To the reader: each result here is what a machine-learned model estimates the named functional would give, not a calculation or measurement. Some random noise has been added.

The entry for an interstitial Ti atom where Pb (fcc) meets SiGe(110) (remark: an idealized interface) records the ML-r2SCAN segregation energy (negative when the best interface site is more stable than a site inside the semiconductor) as -1.5 eV.
The ML-r2SCAN value of the interfacial work of separation (both surfaces relaxed, impurity retained by the one that binds it more strongly) for Ru(0001)/CrB-type TaB(111) with 0.20 ML of F between film and substrate (remark: not checked against measurements) is 1.9 J/m2.
Applied to the F_i defect as a nearest neighbour of N at an interstitial site in SiGe, ordered as zinc blende (the real alloy is random), ML-HSE06 gives the binding energy (neutral pair relative to its separate neutral parts, positive if bound) as 1.5 eV.
We report the ML-HSE06 binding energy (drop in energy from two distant neutral defects to one neutral pair) for the O monovacancy and the H-on-O substitution side by side in rutile TiO2 as about 0.91 eV.
Note that the ML-r2SCAN dopant segregation energy for P at a site normally held by Si where Li meets SiGe(110) (remark: an idealized interface) is about -1.69 eV.
The entry for the SnSe2V cluster in silicon (remark: all defects neutral) records the ML-HSE06 total cluster binding energy as 6.49 eV.
For the relaxed interfacial work of separation of an overlayer of Ag(111) on YF3(111) (β-YF3 structure) with Cl at 0.94 monolayer coverage at the buried interface (remark: this method failed a lab check: a work of adhesion's change between two substrates), ML-r2SCAN+rVV10 yields 0.24 J/m².
Note on MnP-type NiSi(011) coated with Bi(0001), with an amount of Ti equivalent to 1.86 ML at the boundary (remark: not checked against measurements): relaxed separation energy per unit area with ML-r2SCAN is 1.8 J/m2.
For the impurity-modified work of separation for an overlayer of Cu(111) on rock salt-type ZrC(001) with 6.0 atoms of S per square nanometre at the buried interface (remark: this method has passed no lab check, and failed one on pairs that react), the ML-r2SCAN+rVV10 value is 0.79 J/m².
